Approximate values from a learned model.

## Cs2PtTe8Se8 (space group P-4b2)
ML-r2SCAN+rVV10 results
formation energy from the elements: -0.34 eV atom⁻¹